Within ML-r2SCAN, the a-Al2O3/CoCr interface (remark: a learned potential made the glass) is found to have a work per unit area to separate the interface without relaxation of 2.0 J/m^2. the a-HfO2/largely disordered Al3Cu interface, with 7 interfacial O atoms per nm² was studied in ML-r2SCAN (remark: a learned potential made the glass), where its work per unit area to separate the interface without relaxation equals 3.5 J/m^2. the a-ZrO2/Tc3Ru interface was studied in ML-r2SCAN (remark: a learned potential made the glass), where its work per unit area to separate the interface without relaxation equals 2.6 J/m^2. Within ML-r2SCAN, the a-ZrO2/crystalline Hf3RuN4 interface (remark: a learned potential made the glass) is found to have a work per unit area to separate the interface without relaxation of 2.8 J/m^2. Bi3Ir on amorphous ZrO2 was studied in ML-r2SCAN (remark: a learned potential made the glass), where its work per unit area to separate the interface without relaxation equals 0.1 J/m^2. Within ML-r2SCAN, the a-ZrO2/Ni3Al interface (remark: a learned potential made the glass) is found to have a work per unit area to separate the interface without relaxation of 2.0 J/m^2. crystalline Rh3Al on amorphous HfO2 was studied in ML-r2SCAN (remark: a learned potential made the glass), where its work per unit area to separate the interface without relaxation equals 1.9 J/m^2. Within ML-r2SCAN, the a-Al2O3/Cr3Pt interface (remark: a learned potential made the glass) is found to have a work per unit area to separate the interface without relaxation of 2.1 J/m^2. the a-HfO2/crystalline TaTiN2 interface, with 2 interfacial O atoms per nm² was studied in ML-r2SCAN (remark: a learned potential made the glass), where its work per unit area to separate the interface without relaxation equals 3.5 J/m^2. the a-HfO2/WSr interface was studied in ML-r2SCAN (remark: a learned potential made the glass), where its work per unit area to separate the interface without relaxation equals 2.4 J/m^2. Within ML-r2SCAN, the a-ZrO2/Mo3Ga interface, with 2 interfacial O atoms per nm² (remark: a learned potential made the glass) is found to have a work per unit area to separate the interface without relaxation of 2.6 J/m^2. the a-Al2O3/Nb3Hf interface was studied in ML-r2SCAN (remark: a learned potential made the glass), where its work per unit area to separate the interface without relaxation equals 3.2 J/m^2.